Estimates, from a fitted model

# ML-estimated forbidden gap [eV]; ML-estimated characteristic Debye temperature [K]
Li₀.₆Rb₀.₄Cu₃TiS₄ [P-43m] is 2.16 290
Ca2InBiS5 is 1.97 260
CaGa₂As₂ is 0.74 310
SnO0.5S1.5 is 2.17 250
In₂Ge₀.₈Sn₀.₂Te₃ is 0.76 170
Rb₄Na₃Mn₂Cr₃Te₁₀ is 0.95 140
Ba₃Sn₀.₈₅Ge₀.₁₅Sb₂Se₈ is 1.02 180
Tl₁.₇Cu₀.₃TeS₃ is 1.31 150
K₃Bi₂Br₉ is 2.63 130
NaTa(PO₄)₂ is 4.52 380
Na₂Ca₂GaAs₃ is 1.27 280
RbEuGePSe₆ is 1.94 170
SrAl₄S₇ is 4.10 330
RuSi₀.₆₆Ge₀.₃₄ is 0.25 450
Al₂Si₃MoO₁₂ is 4.19 510
SrRbBr₃ is 6.26 150